Compound, Symmetry, System, Method, Remark, Result
La₂Ti₇In₃GeAu₄, "P4̄m2, no. 115", -, ML-DFT (r2SCAN), -, bulk modulus K 103 GPa
"glassy Si–Mg–O–N (28.1 at.% Si, 10.4 at.% Mg, 51.7 at.% O and 9.9 at.% N)", -, -, ML-DFT (r2SCAN), a learned potential made the glass, ε(0) 6.29
trigonal IrGe₄(101̄0)/tetragonal CuGaS₂(110) contact, -, -, ML-r²SCAN+rVV10 with HSE06 band edges, this method failed a lab check, electron barrier height 1.13 eV
ordered Ba₀.₄Sr₀.₆Pt, "P6̄2m, no. 189", -, ML-DFT (r2SCAN), -, electron-phonon resistivity at 300 K 38.6 μΩ·cm
V₂O₃(SeO₃)₂, "P2₁/c, no. 14", interstitial hydrogen atom (Hᵢ), ML-hybrid DFT (HSE06), further charges may be stable, (+/0) defect level above the top of the valence band 2.04 eV
LiNdTiO₄, "P3̄, no. 147", -, ML-HSEsol, without LO-TO splitting, highest Γ-point phonon frequency 848 1/cm
RbGe₃As₃, "Pnma, no. 62", "silicon substitutional on arsenic (Si_As), at the defect's most favorable μ limit", ML-r²SCAN+rVV10 with HSE06 band edges, further charges may be stable, ΔHf (EF = E_VBM + Eg/2) 0.77 eV
Cu₄Ag₅Sn₄P₁₄W₃N₆, "I4̄3m, no. 217", carriers: electrons, "ML-HSE06 with spin-orbit coupling where it matters, over all directions", -, electron effective mass m* 0.50 m0
InGaSb (In content 43.75%)/InGaAs (In content 93.75%) heterostructure grown on InAs(001), -, -, ML-HSE06 with spin–orbit coupling, this method failed a lab check, valence band offset ΔEv (positive if lower in In₀.₉₃₇₅Ga₀.₀₆₂₅As) 0.75 eV
HgBe2Se3, Imm2, (152) surface, ML-DFT (r2SCAN), -, surface energy 0.36 J/m2
GaN/In₀.₁₂₅Al₀.₇₅Ga₀.₁₂₅N heterostructure grown on Al₀.₁₈₇₅Ga₀.₈₁₂₅N(0001), -, -, ML-HSE06 with spin–orbit coupling, this method failed a lab check, valence band offset ΔEv (positive if lower in In₀.₁₂₅Al₀.₇₅Ga₀.₁₂₅N) 0.39 eV
Sm₃CuSnS₇, "P6₃, no. 173", "migration of the tin vacancy, ion charge: 2, path: the easiest", ML-HSE06 on a learned potential's paths, -, E_mig 1.24 eV
Mg₁₅In₄Sn, "P4/mmm, no. 123", -, ML-DFT (r2SCAN), -, bulk modulus K 44.8 GPa
Mg₃Rh₄Ge(201), "P4/mmm, no. 123", -, an ML model of the study of adsorption in HSE06 (starting from r²SCAN's structures), -, HSE06-calculated hydrogen adsorption energy ΔE_H -0.91 eV
MoRh₃/AlAs(001), -, -, ML-r²SCAN with HSE06 band edges, this method failed a lab check, electron barrier height 0.96 eV
Ac₃ZrNi₄, "Pmm2, no. 25", -, ML-DFT (r2SCAN), -, predicted band gap 0.00 eV